Machine-learning estimates, not calculations

surrogate HSE run on monoclinic hafnium(IV) oxide, hafnium-site copper adjacent to oxygen-site carbon (remark: shallow levels aren't counted) finished: transition level below conduction band (-3/-4) = 1.52 eV
ML-estimated HSE run on α-aluminum(III) oxide [R3̄c, rhombohedral], copper in an interstitial position adjacent to oxygen-site fluorine finished: binding energy (positive if they attract) (F_O(+1) + Cu_i(+2) → F_O–Cu_i(+3)) = -0.74 eV
estimated r²SCAN run on 4H-carborundum [P6₃mc, hexagonal], migration of the indium interstitial, charge state +1 finished: migration barrier = 2.22 eV
ML-estimated HSE run on carbon [Fd3̄m, cubic], vacancy adjacent to germanium at a substitutional site (remark: shallow levels aren't counted) finished: transition level below conduction band (+1/0) = 5 eV
ML-HSE run on wurtzite zinc monoxide [P6₃mc, hexagonal], migration of the iron interstitial, charge state +2 finished: migration barrier = 0.89 eV
ML-HSE run on wurtzite GaN [P63mc], Mg on Ga's site next to interstitial C finished: binding energy (positive if they attract) (Fermi level at mid-gap) = 1.08 eV
ML-HSE run on beta-gallium sesquioxide, oxygen-site tellurium adjacent to gallium-site silicon finished: binding energy (positive if they attract) (Si_Ga(+1) + Te_O(+4) + 2 h⁺ → Si_Ga–Te_O(+7)) = -1.31 eV
ML-HSE run on wurtzite aluminium nitride [P6₃mc, hexagonal], chromium in an interstitial position adjacent to nitrogen-site oxygen (remark: shallow levels aren't counted) finished: transition level above valence band (+1/0) = 4.46 eV